# Properties predicted by machine learning (not simulated directly)

When ML PtSe$_{2}$ on a Ru(11-20) electrode is calculated with ML-r2SCAN+rVV10 with HSE06 band edges (remark: this method failed a lab check), the electron barrier is 1.53 eV.
We ran ML-r2SCAN+rVV10 with HSE06 band edges on the CaWO$_{4}$(112)/W(110) interface and found that its electron barrier is 1.26 eV.
We ran ML-HSE06 hybrid DFT on SnZnCs$_{2}$Cl$_{6}$ [P1] and found that its estimated band gap is 4.01 eV.
When IrRh$_{3}$O$_{6}$ [R3] is calculated with ML-HSE06 hybrid DFT, the estimated band gap is 2.28 eV.
We ran ML-r2SCAN+U and HSE06 on IrNiF$_{6}$ [P-62m] and found that its static dielectric constant is 5.00.
We ran ML-r2SCAN meta-GGA on Rh$_{12}$NbTiTa$_{2}$ [P4/mmm] and found that its plasma frequency is 5.33 eV.
When hexagonal Mg(0001)/tetragonal BiOCl(001) is calculated with ML-r2SCAN+rVV10 with HSE06 band edges (remark: this method failed a lab check), the electron barrier is -0.48 eV.
When VBaOF$_{4}$ [Fdd2] is calculated with ML-r2SCAN+U, the estimated band gap is 2.28 eV.
When Rb diffusing interstitially in CoRbCs$_{2}$Cl$_{6}$ [Immm] (ion charge: 1, path: the easiest) is calculated with ML-r2SCAN+U+rVV10 on a learned potential's paths, the migration barrier is 0.33 eV.
When LiBGe2O6 [C2] is calculated with ML-r2SCAN meta-GGA, the formation energy is -2.07 eV/atom.
We ran ML-r2SCAN meta-GGA on Mn3Zn2Ni12Ir8Pt2 [C2] and found that its plasma frequency is 2.60 eV.
We ran ML-r2SCAN meta-GGA on NaPaReS6O2 [C2/m] and found that its estimated band gap is 1.10 eV.
We ran ML-r2SCAN with hybrid band edges on an AlGaAs$_{2}$ channel with an amorphous ZrO$_{2}$ dielectric (remark: a learned potential made the glass; this method failed a lab check) and found that its electron barrier is 0.75 eV.
We ran ML-r2SCAN+rVV10 with HSE06 band edges on pyrite-type RuTe$_{2}$(111) with a monoclinic La$_{2}$Si$_{2}$O$_{7}$(001) overlayer, coincidence cell 2 and found that its valence offset (film less substrate) is -2.30 eV.
When the (11-20) surface of SrTiO3 [R3m] is calculated with ML-r2SCAN+U, the ionization potential is 6.45 eV.
We ran ML-HSE06+SOC on a Ge$_{0.90625}$Sn$_{0.09375}$/Si$_{0.5}$Ge$_{0.5}$ heterostructure grown on Si(001) (remark: this method failed a lab check) and found that its electron barrier from the first layer into the second is -0.12 eV.